About these data: all values are estimated by a machine-learned model of the named method and are neither calculated nor measured. Some random noise has been added.

Surrogate HSE06 binding energy (neutral defects, energy cost of separating the pair) for a pair made of a substitutional arsenic impurity at the beryllium site and a beryllium vacancy in wurtzite BeO (P63mc): 7.9 eV.
For the total binding energy (neutral cluster relative to all its separate neutral parts, positive if bound) of the Te2S2V cluster in Ge, surrogate HSE06 yields 9.07 eV.
In this work, the E_b (positive if bound) for neutral pair from neutral constituents for a Fe interstitial neighboring a missing O atom in sinoite (disilicon dinitride oxide) at the surrogate HSE06 level is about 3.1 eV.
We consider the TiN(001)/ZrO2(-111) (baddeleyite type) interface after the addition of an amount of Cl equivalent to 0.50 ML (remark: this method failed a lab check: a work of adhesion's change between two substrates), for which the surrogate r2SCAN+rVV10 relaxed work of separation (impurity left on the energetically preferred surface) is 0.6 J/m^2.
Applied to Al-ended 211 MAX-structured Ti2AlC(0001) coated with Co(0001), with Al at a coverage of 1/4 ML at the boundary (remark: this method has passed no lab check, and failed one on pairs that react), surrogate r2SCAN+rVV10 gives the relaxed film-substrate work of separation as 3.0 J/m^2.
Density functional theory with surrogate r²SCAN puts the segregation energy (minimum dopant energy over interface sites minus its energy within the semiconductor) for a substitutional B atom at the interface of Si(110) with an overlayer of Rh2Si (Co2Si type) (remark: an idealized interface) at -0.21 eV.
If surrogate HSE06 is used for a Re-on-Si substitution next to a Na interstitial defect in zincblende SiGe (an ordered alloy), the resulting complex binding energy (neutral pair from neutral constituents, > 0 is attractive) is about 1.64 eV.
For reference, the surrogate r²SCAN interface segregation energy (referenced to the dopant inside the semiconductor, negative if the best interface site attracts it) for Se on a host lattice site at the buried interface of Tl (hcp)-covered SiGe(110) (remark: an idealized interface) is -2.4 eV.
Density functional theory with surrogate HSE06 puts the association energy (neutral defects, positive if bound) for a Ti–Cl defect pair (Tiᵢ–Cl(N)) in cubic boron nitride (F4̄3m) at 0.9 eV.
